Predictions of a model fitted to DFT (not first-principles results):

compound & symmetry & system & method & remark & transition level above valence band (+1/0) [eV] \\
\hline
Ni2TiO4 & I4/mmm & O vacancy & ML-r2SCAN with HSE06 band edges & further charges may be stable & 2.36 \\